Predictions of a model fitted to DFT for known or invented materials (not first-principles results).

Crystal	Method	Closest atomic contact across the interface [Å]
cubic tin telluride (111)/orthorhombic lead zirconate (011) interface	ML-r2SCAN+rVV10	2.16
orthorhombic calcium scandate (001)/tantalum nitride (10-10) [P-6m2] interface	ML-r2SCAN+rVV10	1.96
trigonal magnesium bromide (0001)/cubic YPt2(111) interface	ML-r2SCAN+rVV10	2.83
orthorhombic ScAlN2(010) [wurtzite (10-10)]/orthorhombic ScAlN2(110) [wurtzite (10-10)] interface, coincidence cell 3	ML-r2SCAN+rVV10	1.97